# Properties predicted by machine learning for possibly hypothetical materials (not calculations)

Calculations on orthorhombic CaSeO₄ (space group Pnma, No. 62) with ML-DFT (r2SCAN) yield an ε(0) of 9.
Calculations on tetragonal Sr₂ZnZr₂O₇ (space group P4̄2₁m, No. 113) with ML-DFT (r2SCAN) yield an ε(0) of 27.
With ML-r2SCANh, we obtain for monoclinic HfZr₇O₈Se₈ (space group C2, No. 5) an ε(0) of 19.
With ML-r2SCAN and r2SCAN+rVV10, we obtain for monoclinic Sn₂OS₃ (space group Pm, No. 6) an ε(0) of 12.
With ML-DFT (r2SCAN), we obtain for orthorhombic Ti(PO₄)F (space group Pnma, No. 62) an ε(0) of 16.
Calculations on monoclinic SrV₃O₅ (space group P2₁/m, No. 11) with ML-r2SCAN+U and HSE06 yield an ε(0) of 20.
With ML-DFT (r2SCAN), we obtain for Rb4DySc3Si4Se16 (space group C2/c) an ε(0) of 11.
With ML-DFT (r2SCAN), we obtain for trigonal SrSi₄O₉ (space group P321, No. 150) an ε(0) of 9.
With ML-r2SCAN+U and HSE06, we obtain for orthorhombic Ba₂MoO₅ (space group P2₁2₁2₁, No. 19) an ε(0) of 22.
With ML-r2SCAN and r2SCAN+rVV10, we obtain for orthorhombic Ba₆Ca₄Mg₂Te₃O₉ (space group Pmc2₁, No. 26) an ε(0) of 16.
With ML-DFT (r2SCAN), we obtain for monoclinic Ba₅Ga₆O₁₄ (space group P2₁/c, No. 14) an ε(0) of 13.
Calculations on Nd6RuO12 (space group R-3) with ML-DFT (r2SCAN) yield an ε(0) of 24.
With ML-hybrid DFT (HSE06), we obtain for calcite-type TmBO₃ an ε(0) of 11.
Calculations on ZnAl2Te4 (space group I-4) with ML-r2SCAN and r2SCAN+rVV10 yield an ε(0) of 10.
Calculations on monoclinic SrZr₄O₉ (space group C2/m, No. 12) with ML-DFT (r2SCAN) yield an ε(0) of 21.
Calculations on Cd2SnGeAs4 (space group I-4) with ML-HSEsol yield an ε(0) of 16.